This document contains no calculations or measurements, only machine-learned estimates of what each named method would give. Some random noise has been added.

The surrogate r2SCAN film-substrate work of separation (including relaxation, with the impurity remaining on the surface where it is more stable) for the Ir(111)/rutile-type RuO2(110) junction incorporating 10.2 atoms/nm² of S (remark: not checked against measurements) is about 0.3 J/m².
If you need the film-substrate work of separation (including relaxation, with the impurity remaining on the surface where it is more stable) for Ta(110) on rhombohedral trifluoride-type AlF3(10-10) with Cr at a coverage of 1/2 ML trapped beneath the film (remark: not checked against measurements), surrogate r2SCAN gives about 0.8 J/m2.
Next is TiN(001) on Hf-ended SrHfO3(101) (orthorhombic perovskite structure) with H at a coverage of 1/4 ML between them (remark: this method failed a lab check: a work of adhesion's change between two substrates), where surrogate r2SCAN+rVV10 puts the work of separation at 1.93 J/m2.
Next is In(101) bonded to Mo-ended Mo2B(001) (CuAl2 structure) with an amount of O equivalent to 0.20 ML in between (remark: this method has passed no lab check, and failed one on pairs that react), where surrogate r2SCAN+rVV10 puts the relaxed work of separation (cost per unit area of detaching the film, with the impurity on the more favourable face) at about 2.3 J/m2.
This section concerns the Sn(100)-on-Ta-ended TaB2(0001) (aluminium diboride structure) interface carrying H at 2.0 atoms per nm² (remark: not checked against measurements), whose work of separation (relaxed, with the impurity staying on whichever surface gives the lower energy) in surrogate r2SCAN is 2.10 J/m².
Estimated work of separation (relaxed, with the impurity staying on whichever surface gives the lower energy) for MoN(10-11) (δ-MoN structure) coated with Rh(111), with an amount of Mn equivalent to 1/4 ML at the boundary (remark: this method has passed no lab check, and failed one on pairs that react) (surrogate r2SCAN+rVV10): about 4.0 J/m2.
Here the work of separation (relaxed separated slabs minus the joined interface, per unit area, with the impurity on its preferred side) for the NiAl(110)-on-tungsten carbide-type MoC(10-10) interface carrying C at an areal density of 12.2 nm^-2 (remark: this method has passed no lab check, and failed one on pairs that react) is given by surrogate r2SCAN+rVV10 as 2.9 J/m2.
The short answer is that the surrogate r2SCAN relaxed film-substrate work of separation for the La(111)/B-ended aluminium diboride-type ZrB2(0001) interface after the addition of an amount of P equivalent to 0.71 ML (remark: not checked against measurements) is about 2.22 J/m2.
We consider CuAu(101) on tetragonal zirconia-type ZrO2(001) with an amount of H equivalent to 0.55 ML trapped beneath the film (remark: not checked against measurements), for which the surrogate r2SCAN work of separation (relaxed, with the impurity staying on whichever surface gives the lower energy) is 0.3 J/m2.
Note on an interface holding N at a dose of 4.1e14 cm^-2 between In(101) and ζ-Fe2N-type Mo2C(111) (remark: this method has passed no lab check, and failed one on pairs that react): impurity-modified work of separation with surrogate r2SCAN+rVV10 is 1.66 J/m².
Q: What is the surrogate r2SCAN relaxed work of adhesion for the Cu(001)/N-ended TaN(10-12) (tungsten carbide structure) boundary decorated with 13.9 atoms of C per square nanometre (remark: not checked against measurements)? A: 1.6 J/m².
We consider Os(0001) on VB(111) (CrB structure) with a sheet density of 1.2e15 H atoms per cm² trapped beneath the film (remark: not checked against measurements), for which the surrogate r2SCAN work of separation after relaxation is 2.5 J/m2.
The relaxed separation work (lower of the values for leaving the impurity on the film or on the substrate) that surrogate r2SCAN assigns to Bi(0001) deposited over a sheet density of 7.6e14 P atoms per cm² on ruthenium diboride-type RuB2(110) (remark: not checked against measurements) is about 0.4 J/m².
We consider Pb(111) on Si-ended caesium chloride-type RuSi(111) with 1.56 ML of O trapped beneath the film (remark: not checked against measurements), for which the surrogate r2SCAN work of separation (relaxed, with the impurity staying on whichever surface gives the lower energy) is 0.5 J/m2.
According to surrogate r2SCAN, the interfacial work of separation (both surfaces relaxed, impurity retained by the one that binds it more strongly) for Co(0001) in contact with Al-ended V2AlC(0001) (211 MAX structure) across an interface containing 9.9e14 atoms/cm² of C (remark: not checked against measurements) equals 3.1 J/m².
For an overlayer of Ag(001) on C40-type TaSi2(0001) with S at a coverage of 0.50 ML at the buried interface (remark: this method has passed no lab check, and failed one on pairs that react), the relaxed interfacial work of separation at the surrogate r2SCAN+rVV10 level of theory is about 0.83 J/m2.
